Machine-learning estimates, not calculations

compound  space group  case  theory  remark  result
baddeleyite-type HfO<sub>2</sub>  -  complex formed by As replacing Hf and Te replacing O  ML-DFT-HSE06  -  E<sub>bind</sub> for As<sub>Hf</sub><sup>-3</sup> + Te<sub>O</sub><sup>0</sup> → (As<sub>Hf</sub>–Te<sub>O</sub>)<sup>-3</sup> (positive means attraction) 1.56 eV
4H-SiC  No. 186  complex formed by the F interstitial and the Ni interstitial  ML-predicted DFT-HSE06  shallow levels aren't counted  acceptor ionization energy (0/-1) 1.64 eV